Formula	Method	Remark	Static dielectric constant ε_0
a-Si₀.₇₉Y₀.₁₇Al₀.₀₄O₀.₉₂₈N₀.₆₄₅	ML-r2SCAN meta-GGA	a learned potential made the glass	8.5
amorphous Te87Ti13 oxide	ML-r2SCAN meta-GGA	a learned potential made the glass	24.3
a-(HfO₂)₀.₆₄(SiO₂)₀.₂₉(BaO)₀.₀₇	ML-r2SCAN meta-GGA	a learned potential made the glass	12.8
a-(SiO₂)₀.₈₂₄(Lu₂O₃)₀.₁₇₆	ML-r2SCAN meta-GGA	a learned potential made the glass	6.60
amorphous As31In19Sn28Se22	ML-r2SCAN meta-GGA	a learned potential made the glass	29.2
a-Ga₀.₆₉Lu₀.₃₁O₁.₁₈₆N₀.₂₀₉	ML-r2SCAN meta-GGA	a learned potential made the glass	13.4
amorphous Si36Ba25Mo21Ta18 oxide	ML-r2SCAN meta-GGA	a learned potential made the glass	10.4
a-K₀.₅₈Ti₀.₄₂O₀.₆₀₁N₀.₃₅₃	ML-r2SCAN meta-GGA	a learned potential made the glass	12.9
Sn₃₈Ag₃₆Si₂₆ metallic glass	ML-r2SCAN meta-GGA	a learned potential made the glass	23.4
amorphous Si76Cu18B6 oxynitride with 20% N	ML-r2SCAN meta-GGA	a learned potential made the glass	5.44
a-(ZrO₂)₀.₇₁₈(Y₂O₃)₀.₁₉₂(P₂O₅)₀.₀₉	ML-r2SCAN meta-GGA	a learned potential made the glass	18.7
amorphous Hf85Mg15 oxynitride with 8% N	ML-r2SCAN meta-GGA	a learned potential made the glass	19.4
a-(SiO₂)₀.₅₈₂(La₂O₃)₀.₂₄₈(Ta₂O₅)₀.₁₇	ML-r2SCAN meta-GGA	a learned potential made the glass	13.5
amorphous Sn29As5Se42Te24	ML-r2SCAN meta-GGA	a learned potential made the glass	26.4
amorphous Zr49La25Hf18Nb8 oxide	ML-r2SCAN meta-GGA	a learned potential made the glass	23.5
amorphous La87B9Al4 oxide	ML-r2SCAN meta-GGA	a learned potential made the glass	24.9
a-(TiO₂)₀.₈₃(La₂O₃)₀.₁₇	ML-r2SCAN meta-GGA	a learned potential made the glass	28.2
amorphous Ba79Ga21 oxide	ML-r2SCAN meta-GGA	a learned potential made the glass	16.8
a-Pb₃₅Ge₂₅Si₂₁Sb₁₉	ML-r2SCAN meta-GGA	a learned potential made the glass	28.7
a-(Al₂O₃)₀.₄₅(ZrO₂)₀.₄₇₃(La₂O₃)₀.₀₇₆	ML-r2SCAN meta-GGA	a learned potential made the glass	15.0
a-(In₂O₃)₀.₃₆₇(HfO₂)₀.₄₃₈(Ta₂O₅)₀.₁₉₅	ML-r2SCAN meta-GGA	a learned potential made the glass	18.1
a-Si₁₄Te₂₁Se₆₅	ML-r2SCAN meta-GGA	a learned potential made the glass	11.5
a-Te₀.₆₉Hf₀.₃₁O₀.₈N₀.₈	ML-r2SCAN meta-GGA	a learned potential made the glass	21.4
a-(ZnO)₀.₅₈₆(In₂O₃)₀.₂₇₄(GeO₂)₀.₁₄	ML-r2SCAN meta-GGA	a learned potential made the glass	14.0